Machine-learning estimates, not calculations

When ThSe(100) with a NdB₆(111) overlayer is calculated with surrogate r²SCAN+rVV10, the work of interfacial separation is 1.45 J/m^2. We ran surrogate r²SCAN+rVV10 on B(011̄2) with a Ta(100) overlayer (remark: this method failed a lab check: work of separation) and found that its work of interfacial separation is 4.39 J/m^2. When Hf(101̄1) with a Cu(111) overlayer is calculated with surrogate r²SCAN+rVV10, the work of interfacial separation is 3.87 J/m^2. When CsICl₂(101̄1) with a Ta₂Te₃(201̄) overlayer is calculated with surrogate r²SCAN+rVV10 (remark: this method failed a lab check: work of separation), the work of interfacial separation is 0.23 J/m^2. We ran surrogate r²SCAN+rVV10 on Pt₃Si(101̄) with a HoMg(100) overlayer and found that its work of interfacial separation is 4.12 J/m^2. When BaHCl(001) with a Ni(111) overlayer is calculated with surrogate r²SCAN+rVV10 (remark: this method failed a lab check: work of separation), the work of interfacial separation is 0.57 J/m^2. We ran surrogate r²SCAN+rVV10 on R-3m Y2C(10-14) on Pm-3n V3Si(100) and found that its work of interfacial separation is 2.6 J/m^2. We ran surrogate r²SCAN+rVV10 on Pt(001) on fluorite-type CoSi₂(110) (remark: this method has passed no lab check, and failed one on pairs that react) and found that its work of separation (WoS) is 4.75 J/m^2.